Neural-network predictions for possibly hypothetical materials

- monoclinic Fe₈ZrC₂ [C2/m]: ML-r²SCAN colour CIELAB (L*) 78.1
- monoclinic Ga₈CuCd₂ [C2/m]: ML-r²SCAN colour CIELAB (L*) 90.3
- rhombohedral NaSnSe₂ [R3̄m]: ML-r²SCAN colour CIELAB (L*) 60.4
- CaPd3O4 [Pm-3n]: ML-r²SCAN colour CIELAB (L*) 67.3